Machine-learning estimates for known or invented materials.

crystal  functional  remark  electron barrier [eV]
HfRh3/GaN(10-10)  ML-r2SCAN with HSE06 band edges  this method failed a lab check  1.16